ML estimates for possibly hypothetical materials (not first-principles results):

ML-r2SCAN+rVV10 run on NaHoTe₂ [No. 166] finished: isochoric specific heat at 298 K = 0.22 J/(g K)
ML-r2SCAN+rVV10 run on BaSe [No. 57] finished: isochoric specific heat at 298 K = 0.23 J/(g K)